Machine-learning estimates for materials that may not exist (not calculations)

With ML-r2SCAN, we obtain for Mo3Ir/a-HfSiO4 (remark: a learned potential made the glass; this method failed a lab check) an EWF of 4.27 eV.